Machine-learning estimates, not calculations

compound, theory, remark, result
Ni2Si (100) (Co2Si structure) with a Zn (0001) overlayer, ML-r2SCAN+rVV10, "this method has passed no lab check, and failed one on pairs that react", work of interfacial separation per unit area 2.59 J/m^2
Pm-3m TiRe(100) on Pm-3m VIr3(110), ML-r2SCAN+rVV10, -, interface separation energy 5.65 J/m^2
Ca-terminated CaZrO3 (010) (orthorhombic perovskite structure) with a Zn (0001) overlayer, ML-r2SCAN+rVV10, this method failed a lab check: a work of adhesion's change between two substrates, work of interfacial separation per unit area 0.85 J/m^2
cubic VIr3 (110) on a cubic NaCl (100) substrate, ML-r2SCAN+rVV10, this method failed a lab check: work of separation, interface separation energy 0.7 J/m^2
cubic La (100) on a tetragonal Nb3Si (100) substrate, ML-r2SCAN+rVV10, -, interface separation energy 3.07 J/m^2
cubic Pt (100) on an orthorhombic PtSi (011) substrate, ML-r2SCAN+rVV10, -, interface separation energy 4.1 J/m^2
Pm-3m ZrRh3(100) on P6/mmm HfB2(0001), ML-r2SCAN+rVV10, -, interface separation energy 6.45 J/m^2
La-terminated La2SiO5 (010) (X1 oxyorthosilicate structure) with a NiAl (110) overlayer, ML-r2SCAN+rVV10, this method failed a lab check: a work of adhesion's change between two substrates, work of interfacial separation per unit area 1.51 J/m^2